Estimates from a network trained on simulations for possibly hypothetical materials.

With ML-r2SCAN, quasi-harmonic to first order, we obtain for BaSrLa2O2F6 [R3m] a mean linear thermal expansion at 300 K by r2SCAN of 16.5 10⁻⁶/K.
With ML-r²SCAN, we obtain for Fe1 P6 Pt1 Si32 Sn24 [P1] a shear modulus of 41.8 GPa.
Calculations on 56.4MgO·15.3Al2O3·20.9SiO2·7.4La2O3 glass with an ML model of a learned potential yield a density of 3.43 g/cm³.
With ML-r2SCAN+rVV10, we obtain for H1 O1 Rb1 [P21] a mean electron mass of 0.45 m_e.
Calculations on Ge1 K1 Li1 S8 Si1 [R3] with ML-HSE06 with spin-orbit coupling where it matters, averaged at 300 K, over all directions yield a mean hole mass in HSE06 of 3.7 mₑ.
Calculations on Ru2 Se3 [P-1] with ML-HSE yield a predicted band gap of 0.00 eV.
With ML-r²SCAN, we obtain for Ca3YbNi5Bi4 [P3m1] a plasma frequency of 2.42 eV.
With ML-r²SCAN, we obtain for Ag2GdIO6 [R-3] a hole mass of 4.2 m_e.
Calculations on the Cl6 Fr2 K1 La1 (1 0 0) surface [Fm-3m] (from the bulk band edges) with ML-HSE yield an ionization energy of 7.40 eV.
With ML-r2SCAN with HSE06 band edges, we obtain for NiSi2 on top of ZnO(0001) (remark: this method failed a lab check) an electron barrier of -0.63 eV.
Calculations on a crystalline TcMo electrode on ZrO2, with 7 interfacial O atoms per nm² with ML-r²SCAN (remark: a learned potential made the glass; this method failed a lab check) yield an effective work function of 4.64 eV.
With ML-LDA, we obtain for As1 Co1 Mg1 [F-43m] a bulk modulus of 115 GPa.